Machine-learning estimates, not calculations

estimated r2SCAN+rVV10 gives InTe(100) on top of Ca$_3$BiN(100) (remark: this method failed a lab check: work of separation) an interface separation energy of 1 J m-2. estimated r2SCAN+rVV10 gives K$_2$SnCl$_6$(100) on top of TiS$_3$(001) an interface separation energy of 0.14 J m-2. estimated r2SCAN+rVV10 predicts that I-4 ZnGa2Te4(001) on R-3m LaCuO2(01-12) has an interface separation energy of 0.91 J m-2. estimated r2SCAN+rVV10 gives Ta(110) on top of ReO$_3$(110) (remark: this method has passed no lab check, and failed one on pairs that react) a work of interfacial separation per unit area of 3.65 J m-2. estimated r2SCAN+rVV10 gives P4/mmm Ba2Nb5O9(001) on Pm-3m SrMg(111) an interface separation energy of 1.91 J m-2. estimated r2SCAN+rVV10 gives TiN(001) on top of Ti-terminated Ti$_5$Si$_3$(0001) (remark: this method has passed no lab check, and failed one on pairs that react) a work of interfacial separation per unit area of 2.24 J m-2. estimated r2SCAN+rVV10 gives CuPd(110) on top of CeO$_2$(111) (remark: this method failed a lab check: a work of adhesion's change between two substrates) a work of interfacial separation per unit area of 1.41 J m-2. estimated r2SCAN+rVV10 gives Pt$_3$Sn(111) on top of Sc$_2$Si$_2$O$_7$(110) (remark: this method failed a lab check: a work of adhesion's change between two substrates) a work of interfacial separation per unit area of 0.71 J m-2. estimated r2SCAN+rVV10 gives I-4 Zr3Te(110) on Amm2 BaTiO3(010) (remark: this method failed a lab check: work of separation) an interface separation energy of 2.41 J m-2. estimated r2SCAN+rVV10 predicts that Ba(110) on C(001) (diamond structure) (remark: this method failed its lab check) has a work of interfacial separation per unit area of 2.09 J m-2. estimated r2SCAN+rVV10 predicts that cubic La(110) on top of BaZnF$_4$(010) (remark: this method failed a lab check: work of separation) has an interface separation energy of 0.78 J m-2. estimated r2SCAN+rVV10 predicts that PtSn$_2$(110) on top of Cu(111) has an interface separation energy of 2.13 J m-2.